Machine-learning estimates, not calculations

* TiSe (10-10) on Sr2TiO4 (001): surrogate r2SCAN+rVV10 (remark: this method failed a lab check: work of separation) separation work 0.31 J/m^2
* P63/mmc Mg(0001) on Fd-3m ZrMo2(100): surrogate r2SCAN+rVV10 separation work 2.41 J/m^2
* Au (111) on BaZnF4 (110): surrogate r2SCAN+rVV10 (remark: this method failed a lab check: work of separation) separation work 0.44 J/m^2
* Fm-3m Pb(110) on Ia-3 Dy2O3(110): surrogate r2SCAN+rVV10 (remark: this method failed a lab check: work of separation) separation work 0.77 J/m^2
* Cmcm ScGe2(010) on P63/mmc Zr(0001): surrogate r2SCAN+rVV10 separation work 4.22 J/m^2
* NiAl (110) on SmSI (0001): surrogate r2SCAN+rVV10 (remark: this method failed a lab check: work of separation) separation work 0.26 J/m^2
* Nb3Au (100) on ZrSi2 (001): surrogate r2SCAN+rVV10 separation work 3.33 J/m^2
* CuAu (001) on monoclinic Al2O3 (100): surrogate r2SCAN+rVV10 (remark: this method failed a lab check: work of separation) separation work 1.11 J/m^2